Output of a DFT surrogate for possibly hypothetical materials (not calculations):

[ML-DFT-r2SCAN] hexagonal Ac2Nb3Ni2B2N6 (space group P63/mmc) (remark: without LO-TO splitting): highest phonon wavenumber at q = 0 (without LO–TO splitting) = 1073 cm^-1
[ML-DFT-r2SCAN] rhombohedral K2MgPtCl4F4 (space group R3m): m_e* = 1.3 m_0
[ML-DFT-r2SCAN] orthorhombic Ca3Os2Cu9 (space group Immm): predicted bandgap = 0.0 eV
[ML-DFT-r2SCAN] orthorhombic ScGd3O6 (space group Ibam), neutral vacancy on the O sublattice, in the oxygen-rich limit: ΔE_f = 6.6 eV